Estimates, from a fitted model

compound | ML-estimated transverse sound velocity [km/s]
NBr3 is 1.23
ZrPtSb is 1.97
Sb3Pd4Ru3 is 2.04
Co3Bi2 is 1.82
Ti3Si0.95Ge0.05C2 (space group P63/mmc) is 5.6
Li0.9Se0.1 is 2.64
CsNb2Ge5 is 2.51
Sr0.94La0.06 is 1.48